# Estimates from a network trained on simulations for possibly hypothetical materials (not calculations)

the InP/AlAs₀.₈₇₅P₀.₁₂₅ interface (substrate: InP(001)) was studied in ML-HSE06 + spin-orbit coupling, where its predicted bandgap of InP equals 1.38 eV. Within ML-HSE06 + spin-orbit coupling, the InP/In₀.₅Al₀.₁₂₅Ga₀.₃₇₅P interface (substrate: Zn₀.₆₂₅Mg₀.₃₇₅Se(001)) is found to have a predicted bandgap of InP of 1.41 eV. the In₀.₀₆₂₅Ga₀.₉₃₇₅As₀.₅₆₂₅Sb₀.₄₃₇₅/Al₀.₇₅Ga₀.₂₅As₀.₂₅Sb₀.₇₅ interface (substrate: InP(001)) was studied in ML-HSE06 + spin-orbit coupling, where its predicted bandgap of In₀.₀₆₂₅Ga₀.₉₃₇₅As₀.₅₆₂₅Sb₀.₄₃₇₅ equals 0.65 eV. Within ML-HSE06 + spin-orbit coupling, the InAs/Hg₀.₃₁₂₅Cd₀.₁₈₇₅Mg₀.₅Se interface (substrate: GaSb(001)) is found to have a predicted bandgap of InAs of 0.268 eV. the CdS₀.₇₅Te₀.₂₅/In₀.₈₁₂₅Ga₀.₁₈₇₅P interface (substrate: In₀.₆₈₇₅Ga₀.₃₁₂₅As(001)) was studied in ML-HSE06 + spin-orbit coupling, where its predicted bandgap of CdS₀.₇₅Te₀.₂₅ equals 1.37 eV. Within ML-HSE06 + spin-orbit coupling, the In₀.₁₈₇₅Al₀.₂₅Ga₀.₅₆₂₅As/AlAs₀.₁₈₇₅Sb₀.₈₁₂₅ interface (substrate: In₀.₂₅Al₀.₇₅As(001)) is found to have a predicted bandgap of In₀.₁₈₇₅Al₀.₂₅Ga₀.₅₆₂₅As of 1.29 eV. Within ML-HSE06 + spin-orbit coupling, the Al₀.₆₂₅Ga₀.₃₇₅P₀.₃₁₂₅Sb₀.₆₈₇₅/CdS₀.₈₇₅Te₀.₁₂₅ interface (substrate: InP(001)) is found to have a predicted bandgap of Al₀.₆₂₅Ga₀.₃₇₅P₀.₃₁₂₅Sb₀.₆₈₇₅ of 1.33 eV. Within ML-HSE06 + spin-orbit coupling, the AlAs₀.₈₇₅P₀.₁₂₅/Zn₀.₈₇₅Mg₀.₁₂₅S interface (substrate: InP(001)) is found to have a predicted bandgap of AlAs₀.₈₇₅P₀.₁₂₅ of 1.70 eV. the In₀.₆₂₅Al₀.₃₇₅As₀.₉₃₇₅P₀.₀₆₂₅/Zn₀.₃₇₅Cd₀.₆₂₅Se₀.₆₂₅Te₀.₃₇₅ interface (substrate: Hg₀.₂₅Mg₀.₇₅Se(001)) was studied in ML-HSE06 + spin-orbit coupling, where its predicted bandgap of In₀.₆₂₅Al₀.₃₇₅As₀.₉₃₇₅P₀.₀₆₂₅ equals 1.13 eV. the GaAs₀.₆₈₇₅P₀.₃₁₂₅/ZnSe interface (substrate: GaAs(001)) was studied in ML-HSE06 + spin-orbit coupling, where its predicted bandgap of GaAs₀.₆₈₇₅P₀.₃₁₂₅ equals 1.57 eV. Within ML-HSE06 + spin-orbit coupling, the In₀.₅Al₀.₀₆₂₅Ga₀.₄₃₇₅As/Al₀.₃₇₅Ga₀.₆₂₅As interface (substrate: In₀.₇₅Al₀.₂₅P(001)) is found to have a predicted bandgap of In₀.₅Al₀.₀₆₂₅Ga₀.₄₃₇₅As of 0.80 eV. Within ML-HSE06 + spin-orbit coupling, the In₀.₅₆₂₅Al₀.₃₁₂₅Ga₀.₁₂₅As/In₀.₅Ga₀.₅As₀.₆₂₅Sb₀.₃₇₅ interface (substrate: GaSb(001)) is found to have a predicted bandgap of In₀.₅₆₂₅Al₀.₃₁₂₅Ga₀.₁₂₅As of 0.62 eV. Within ML-HSE06 + spin-orbit coupling, the In₀.₁₈₇₅Al₀.₈₁₂₅As₀.₈₇₅Sb₀.₁₂₅/In₀.₅Al₀.₅As₀.₃₇₅P₀.₆₂₅ interface (substrate: InP(001)) is found to have a predicted bandgap of In₀.₁₈₇₅Al₀.₈₁₂₅As₀.₈₇₅Sb₀.₁₂₅ of 1.68 eV. Al0.125Ga0.875As/Hg0.25Zn0.75S0.625Se0.375 on GaAs(110) was studied in ML-HSE06 + spin-orbit coupling, where its predicted bandgap of Al₀.₁₂₅Ga₀.₈₇₅As equals 1.46 eV. Within ML-HSE06 + spin-orbit coupling, the In₀.₈₁₂₅Al₀.₁₈₇₅P/AlAs₀.₃₁₂₅Sb₀.₆₈₇₅ interface (substrate: GaAs(001)) is found to have a predicted bandgap of In₀.₈₁₂₅Al₀.₁₈₇₅P of 1.86 eV. Within ML-HSE06 + spin-orbit coupling, AlAs0.4375P0.5625/AlAs0.5625P0.4375 on In0.125Ga0.875P(110) is found to have a predicted bandgap of AlAs₀.₄₃₇₅P₀.₅₆₂₅ of 1.94 eV. the In₀.₃₁₂₅Al₀.₁₈₇₅Ga₀.₅As₀.₆₂₅P₀.₃₇₅/Al₀.₀₆₂₅Ga₀.₉₃₇₅Sb interface (substrate: InAs(001)) was studied in ML-HSE06 + spin-orbit coupling, where its predicted bandgap of In₀.₃₁₂₅Al₀.₁₈₇₅Ga₀.₅As₀.₆₂₅P₀.₃₇₅ equals 0.59 eV. Within ML-HSE06 + spin-orbit coupling, the Al₀.₀₆₂₅Ga₀.₉₃₇₅P/In₀.₁₈₇₅Ga₀.₈₁₂₅P interface (substrate: GaAs₀.₃₇₅P₀.₆₂₅(001)) is found to have a predicted bandgap of Al₀.₀₆₂₅Ga₀.₉₃₇₅P of 2.00 eV. the In₀.₃₁₂₅Al₀.₆₈₇₅P/InAs interface (substrate: Ge(110)) was studied in ML-HSE06 + spin-orbit coupling, where its predicted bandgap of In₀.₃₁₂₅Al₀.₆₈₇₅P equals 2.15 eV. Within ML-HSE06 + spin-orbit coupling, the Hg₀.₅₆₂₅Zn₀.₄₃₇₅S₀.₅Se₀.₅/In₀.₁₂₅Al₀.₈₇₅Sb interface (substrate: In₀.₃₇₅Al₀.₆₂₅As(001)) is found to have a predicted bandgap of Hg₀.₅₆₂₅Zn₀.₄₃₇₅S₀.₅Se₀.₅ of 0.98 eV. the In₀.₁₂₅Al₀.₈₇₅N/GaN interface (substrate: In₀.₀₆₂₅Al₀.₉₃₇₅N(101̄0)) was studied in ML-HSE06 + spin-orbit coupling, where its predicted bandgap of In₀.₁₂₅Al₀.₈₇₅N equals 4.34 eV. Within ML-HSE06 + spin-orbit coupling, the Al₀.₅Ga₀.₅As₀.₉₃₇₅Sb₀.₀₆₂₅/AlAs₀.₇₅Sb₀.₂₅ interface (substrate: GaAs(001)) is found to have a predicted bandgap of Al₀.₅Ga₀.₅As₀.₉₃₇₅Sb₀.₀₆₂₅ of 1.80 eV. the Hg₀.₃₇₅Cd₀.₁₂₅Mg₀.₅Te/Zn₀.₂₅Mg₀.₇₅Se₀.₀₆₂₅Te₀.₉₃₇₅ interface (substrate: CdTe(001)) was studied in ML-HSE06 + spin-orbit coupling, where its predicted bandgap of Hg₀.₃₇₅Cd₀.₁₂₅Mg₀.₅Te equals 1.33 eV. Within ML-HSE06 + spin-orbit coupling, the In₀.₃₇₅Ga₀.₆₂₅As₀.₀₆₂₅Sb₀.₉₃₇₅/Al₀.₅Ga₀.₅Sb interface (substrate: GaSb(001)) is found to have a predicted bandgap of In₀.₃₇₅Ga₀.₆₂₅As₀.₀₆₂₅Sb₀.₉₃₇₅ of 0.310 eV. the In₀.₄₃₇₅Ga₀.₅₆₂₅As₀.₅Sb₀.₅/In₀.₉₃₇₅Al₀.₀₆₂₅As₀.₁₈₇₅P₀.₈₁₂₅ interface (substrate: GaAs₀.₀₆₂₅Sb₀.₉₃₇₅(001)) was studied in ML-HSE06 + spin-orbit coupling, where its predicted bandgap of In₀.₄₃₇₅Ga₀.₅₆₂₅As₀.₅Sb₀.₅ equals 0.318 eV. In0.25Ga0.75P0.9375Sb0.0625/Al0.5625Ga0.4375As on Ge0.9Sn0.1(001) was studied in ML-HSE06 + spin-orbit coupling, where its predicted bandgap of In₀.₂₅Ga₀.₇₅P₀.₉₃₇₅Sb₀.₀₆₂₅ equals 1.40 eV. the GaAs₀.₆₈₇₅Sb₀.₃₁₂₅/In₀.₁₈₇₅Al₀.₈₁₂₅As interface (substrate: GaAs(001)) was studied in ML-HSE06 + spin-orbit coupling, where its predicted bandgap of GaAs₀.₆₈₇₅Sb₀.₃₁₂₅ equals 0.90 eV. Within ML-HSE06 + spin-orbit coupling, Hg0.125Zn0.6875Cd0.1875S0.3125Se0.6875/Zn0.8125Cd0.1875Se on Ge(110) is found to have a predicted bandgap of Hg₀.₁₂₅Zn₀.₆₈₇₅Cd₀.₁₈₇₅S₀.₃₁₂₅Se₀.₆₈₇₅ of 1.84 eV. CdTe/Hg0.3125Cd0.625Mg0.0625Te on CdTe(001) was studied in ML-HSE06 + spin-orbit coupling, where its predicted bandgap of CdTe equals 1.26 eV. Within ML-HSE06 + spin-orbit coupling, the GaAs₀.₅Sb₀.₅/In₀.₄₃₇₅Al₀.₅₆₂₅As₀.₄₃₇₅Sb₀.₅₆₂₅ interface (substrate: GaSb(001)) is found to have a predicted bandgap of GaAs₀.₅Sb₀.₅ of 0.309 eV. Within ML-HSE06 + spin-orbit coupling, the In₀.₇₅Al₀.₂₅As₀.₅P₀.₅/GaSb interface (substrate: InAs(110)) is found to have a predicted bandgap of In₀.₇₅Al₀.₂₅As₀.₅P₀.₅ of 0.84 eV. the ZnO/In₀.₁₈₇₅Ga₀.₈₁₂₅N interface (substrate: ZnO(0001)) was studied in ML-HSE06 + spin-orbit coupling, where its predicted bandgap of ZnO equals 2.54 eV.